- LaNi5H7 in Cmc21, orthorhombic: ML-HSE06 hybrid DFT predicted VBM–CBM gap 0.00 eV
- amorphous H0.56B0.44 (2.067 g/cm3): ML-r2SCAN meta-GGA (remark: a learned potential made the glass) static dielectric constant ε_0 7.9
- amorphous Zn44In24Bi22La10 oxide: ML-r²SCAN+rVV10 (remark: a learned potential made the glass) material density 6.87 g/cm³
- B22Sc9Zr69 glass: ML-r2SCAN meta-GGA (remark: a learned potential made the glass) material density 5.92 g/cm³